Machine-learning estimates for possibly hypothetical materials

crystal; space group; functional; remark; top optical phonon [cm⁻¹]
PrZrTaO6; P-31c; ML-DFT-r2SCAN; without LO-TO splitting; 755